Machine-learning estimates, not calculations

baddeleyite-type hafnium(IV) oxide, pair made of vanadium in an interstitial position and a hafnium vacancy defect; surrogate HSE (remark: shallow levels aren't counted); transition level above valence band (+3/+2): 0.5 eV